Surrogate-model predictions

We ran estimated HSE on the complex formed by a native oxygen interstitial and barium substituting for hafnium (O_i–Ba_Hf) in ferroelectric orthorhombic hafnium oxide and found that its binding energy E_b (Ba_Hf^{0} + O_i^{+} ⇌ (Ba_Hf-O_i)^{+}, energy released on pairing) is 1.52 eV. When Be on Ga's site next to interstitial Cl in wurtzite GaN (P63mc) is calculated with ML-predicted HSE (remark: shallow levels aren't counted), the (0/-) CTL above the VBM is 3.03 eV. When interstitial titanium (Ti_i) diffusion in silicon carbide (SiC) (F-43m) (3C, charge state 0) is calculated with ML-estimated r²SCAN, the migration barrier is 2.31 eV. When the complex formed by substitutional strontium and substitutional platinum (Sr_Si–Pt_Si) in diamond cubic silicon is calculated with ML-estimated HSE (remark: shallow levels aren't counted), the (-/2-) CTL above the VBM is 1.02 eV. We ran ML-predicted HSE on S on O's site next to Si on In's site in InGaZnO4 (P2/m) (an ordered alloy) (remark: shallow levels aren't counted) and found that its (5+/3+) CTL above the VBM is 0.4 eV. When Se migration by the interstitial mechanism in LaAlO3 (R-3c) (rhombohedral, charge +2) is calculated with ML-estimated HSE, the migration barrier is 1.63 eV. We ran surrogate HSE on interstitial nitrogen (N_i) diffusion in zirconium silicate (ZrSiO4) (I41/amd) (zircon-type, charge state -1) and found that its migration barrier is 1.34 eV. We ran ML-HSE on the complex formed by an interstitial cobalt atom and chlorine substituting for oxygen (Co_i–Cl_O) in magnesium oxide (MgO) (Fm-3m) (remark: shallow levels aren't counted) and found that its (+/0) CTL below the CBM is 1.09 eV. When the complex formed by nitrogen substituting for oxygen and aluminum substituting for gallium (N_O–Al_Ga) in monoclinic gallium oxide is calculated with surrogate HSE (remark: shallow levels aren't counted), the (5+/4+) CTL above the VBM is 0.26 eV. We ran ML-HSE on the complex formed by an interstitial oxygen atom and arsenic substituting for nitrogen (O_i–As_N) in beta-silicon nitride (remark: shallow levels aren't counted) and found that its (+/0) CTL above the VBM is 1.04 eV. When the complex formed by an interstitial potassium atom and selenium substituting for oxygen (K_i–Se_O) in wurtzite zinc oxide (P63mc) is calculated with ML-predicted HSE, the binding energy E_b (Fermi level at the valence band maximum, energy released on pairing) is -0.25 eV. We ran ML-estimated HSE on the complex formed by a vacancy on the titanium sublattice and nitrogen substituting for oxygen (V_Ti–N_O) in antiferrodistortive strontium titanate and found that its binding energy E_b (N_O^{4+} + V_Ti^{4-} ⇌ (N_O-V_Ti)^{0}, energy released on pairing) is 2.46 eV. We ran ML-r²SCAN on interstitial tungsten (W_i) diffusion in YAG (Y3Al5O12) (Ia-3d) (garnet, charge state +3) and found that its migration barrier is 1.51 eV. When the complex formed by yttrium substituting for aluminum and cadmium substituting for aluminum (Y_Al–Cd_Al) in wurtzite aluminum nitride is calculated with estimated HSE, the binding energy E_b (Cd_Al^{+} + Y_Al^{0} ⇌ (Cd_Al-Y_Al)^{+}, energy released on pairing) is 0.14 eV. When the complex formed by substitutional beryllium and substitutional gold (Be_C–Au_C) in diamond (carbon) is calculated with ML-estimated HSE, the binding energy E_b (neutral defects, energy released on pairing) is 5.82 eV. When the complex formed by an interstitial lithium atom and an interstitial hydrogen atom (Li_i–H_i) in A-type lanthanum oxide is calculated with estimated HSE, the binding energy E_b (Fermi level in the middle of the gap, energy released on pairing) is 0.05 eV. We ran ML-estimated HSE on La on Ti's site next to Mo on Ti's site in rutile TiO2 (P42/mnm) (remark: shallow levels aren't counted) and found that its (3+/2+) CTL below the CBM is 3.1 eV. We ran ML-estimated HSE on the complex formed by chlorine substituting for oxygen and aluminum substituting for copper (Cl_O–Al_Cu) in cuprite (cuprous oxide) and found that its binding energy E_b (Fermi level at the conduction band minimum, energy released on pairing) is -0.72 eV. When the complex formed by carbon substituting for sulfur and silver substituting for molybdenum (C_S–Ag_Mo) in 2H-molybdenum disulfide is calculated with estimated HSE, the binding energy E_b (Ag_Mo^{0} + C_S^{0} ⇌ (Ag_Mo-C_S)^{0}, energy released on pairing) is 1.07 eV. When the complex formed by molybdenum substituting for aluminum and lanthanum substituting for aluminum (Mo_Al–La_Al) in alpha-alumina (R-3c) is calculated with ML-estimated HSE (remark: shallow levels aren't counted), the (-/2-) CTL below the CBM is 0.66 eV. We ran surrogate HSE on Si on W's site next to interstitial H in 2H-WS2 (P63/mmc) and found that its binding energy E_b (Fermi level in the middle of the gap, energy released on pairing) is 2.08 eV. We ran ML-estimated HSE on the complex formed by substitutional vanadium and substitutional gold in diamond-cubic germanium and found that its binding energy E_b (Au_Ge^{-} + vanadium_Ge^{-} ⇌ (Au_Ge-vanadium_Ge)^{2-}, energy released on pairing) is 0.78 eV. When the complex formed by tungsten substituting for hafnium and aluminum substituting for zirconium (W_Hf–Al_Zr) in ordered Hf0.5Zr0.5O2 (Pc) (ordered mixed crystal) is calculated with estimated HSE (remark: shallow levels aren't counted), the (2+/+) CTL above the VBM is 0.68 eV. When the complex formed by a vacancy on the phosphorus sublattice and nitrogen substituting for phosphorus (V_P–N_P) in zincblende indium phosphide is calculated with estimated HSE, the binding energy E_b (N_P^{0} + V_P^{3+} ⇌ (N_P-V_P)^{3+}, energy released on pairing) is 0.13 eV. We ran ML-estimated HSE on interstitial Li next to interstitial O in monoclinic ZrO2 (P21/c) and found that its binding energy E_b (Li_i^{+} + O_i^{+} ⇌ (Li_i-O_i)^{2+}, energy released on pairing) is -0.03 eV. When the complex formed by an interstitial hydrogen atom and silver substituting for tin (H_i–Ag_Sn) in rutile tin dioxide (P42/mnm) is calculated with ML-HSE (remark: shallow levels aren't counted), the (0/-) CTL above the VBM is 1.1 eV. We ran estimated HSE on the complex formed by an interstitial nitrogen atom and magnesium substituting for silicon (N_i–Mg_Si) in alpha-quartz silica (P3221) and found that its binding energy E_b (Mg_Si^{-} + N_i^{0} ⇌ (Mg_Si-N_i)^{-}, energy released on pairing) is 3.04 eV. We ran ML-HSE on the complex formed by molybdenum substituting for beryllium and iron substituting for beryllium (Mo_Be–Fe_Be) in alpha-beryllium oxide and found that its binding energy E_b (Fermi level in the middle of the gap, energy released on pairing) is 0.46 eV. We ran ML-HSE on diffusion of the Ca_Y-V_Y complex in yttrium oxyfluoride (YOF) (R-3m) (rhombohedral, charge state -4) and found that its migration barrier is 2.84 eV. When the complex formed by tungsten substituting for yttrium and hafnium substituting for yttrium (W_Y–Hf_Y) in cubic yttrium oxide is calculated with ML-estimated HSE, the binding energy E_b (Hf_Y^{+} + W_Y^{+} ⇌ (Hf_Y-W_Y)^{2+}, energy released on pairing) is -0.04 eV. We ran ML-HSE on the complex formed by an interstitial nitrogen atom and copper substituting for gallium (N_i–Cu_Ga) in cubic gallium arsenide (remark: shallow levels aren't counted) and found that its (0/-) CTL above the VBM is 0.23 eV.